Machine-learning estimates, not calculations

compound	method	remark	result
TiN(001) on ZnTiO3(0001) (ilmenite structure)	ML-r2SCAN+rVV10	this method failed a lab check: a work of adhesion's change between two substrates	reversible work per unit area to separate the interface into two free surfaces 1.01 J/m²
gold(111) bonded to Si-terminated cobalt monosilicide (111)	ML-r2SCAN+rVV10	this method has passed no lab check, and failed one on pairs that react	reversible work per unit area to separate the interface into two free surfaces 2.74 J/m²
Cmcm ZrSi(001) on R-3m RbLuO2(10-14)	ML-r2SCAN+rVV10	this method failed a lab check: work of separation	work per unit area to separate the interface into two free surfaces 0.75 J/m²
monoclinic tantalum diantimonide (10-1) grown on ε-GaSe(0001)	ML-r2SCAN+rVV10	this method failed a lab check: work of separation	work per unit area to separate the interface into two free surfaces 0.25 J/m²
L10 NbIr(101) grown on hexagonal palladium silicide (0001)	ML-r2SCAN+rVV10	-	work per unit area to separate the interface into two free surfaces 3.59 J/m²
Fm-3m Ir(111) on P4/nmm BaHCl(001)	ML-r2SCAN+rVV10	this method failed a lab check: work of separation	work per unit area to separate the interface into two free surfaces 0.73 J/m²
iron(110) bonded to TaN-terminated ditantalum nitride (10−11)	ML-r2SCAN+rVV10	this method has passed no lab check, and failed one on pairs that react	reversible work per unit area to separate the interface into two free surfaces 3.34 J/m²
hexagonal titanium(10-11) grown on rhombohedral Ti8C5(01-15)	ML-r2SCAN+rVV10	-	work per unit area to separate the interface into two free surfaces 4.44 J/m²
orthorhombic hafnium monosilicide (110) grown on tetragonal tungsten disilicide (001)	ML-r2SCAN+rVV10	-	work per unit area to separate the interface into two free surfaces 2.86 J/m²
monoclinic Ni3Sn4(100) grown on trigonal Ge2As2Te5(0001)	ML-r2SCAN+rVV10	this method failed a lab check: work of separation	work per unit area to separate the interface into two free surfaces 1.24 J/m²
cubic silicon(110) grown on hexagonal YCuO2(10-10)	ML-r2SCAN+rVV10	-	work per unit area to separate the interface into two free surfaces 1.53 J/m²
orthorhombic Pd7Se4(010) grown on tetragonal thallium monoselenide (100)	ML-r2SCAN+rVV10	this method failed a lab check: work of separation	work per unit area to separate the interface into two free surfaces 1.06 J/m²
orthorhombic Y4C5(110) grown on scheelite-type CaZnF4(112)	ML-r2SCAN+rVV10	this method failed a lab check: work of separation	work per unit area to separate the interface into two free surfaces 1.82 J/m²
Pm-3m LaB6(111) on Pnma LaBO3(011)	ML-r2SCAN+rVV10	this method failed a lab check: work of separation	work per unit area to separate the interface into two free surfaces 0.98 J/m²
hexagonal thulium(0001) grown on cubic niobium carbide (100)	ML-r2SCAN+rVV10	-	work per unit area to separate the interface into two free surfaces 3.04 J/m²
tetragonal germanium dioxide (101) grown on orthorhombic indium oxyfluoride (100)	ML-r2SCAN+rVV10	-	work per unit area to separate the interface into two free surfaces 1.64 J/m²
rhombohedral Ti5Al2C3(0001) grown on β-BaCu4S3(010)	ML-r2SCAN+rVV10	this method failed a lab check: work of separation	work per unit area to separate the interface into two free surfaces 2.82 J/m²
B2 TiTc(110) grown on α-Ti3AlC2(0001)	ML-r2SCAN+rVV10	-	work per unit area to separate the interface into two free surfaces 4.64 J/m²
Td-TaIrTe4(001) grown on pyrochlore bismuth ruthenate (111)	ML-r2SCAN+rVV10	-	work per unit area to separate the interface into two free surfaces 0.75 J/m²
1T'-MoTe2(001) grown on orthorhombic zirconium pentatelluride (010)	ML-r2SCAN+rVV10	-	work per unit area to separate the interface into two free surfaces 0.21 J/m²
P6/mmm YSi2(11-20) on P21/c BaO2H2(001)	ML-r2SCAN+rVV10	this method failed a lab check: work of separation	work per unit area to separate the interface into two free surfaces 0.76 J/m²
tetragonal molybdenum disilicide (001) grown on trigonal MgO2H2(0001)	ML-r2SCAN+rVV10	this method failed a lab check: work of separation	work per unit area to separate the interface into two free surfaces 0.43 J/m²
hexagonal cadmium(10-10) grown on B2 TiTc(110)	ML-r2SCAN+rVV10	-	work per unit area to separate the interface into two free surfaces 2.47 J/m²
P42/mnm NiF2(110) on P42/mnm TiO2(110)	ML-r2SCAN+rVV10	-	work per unit area to separate the interface into two free surfaces 1.87 J/m²